Machine-learning estimates, not calculations

## film of tetragonal WSi₂(101) on hexagonal Ni₃N(112̄1)
surrogate r²SCAN+rVV10 results
work per unit area to separate the interface into two free surfaces: 3.8 J/m²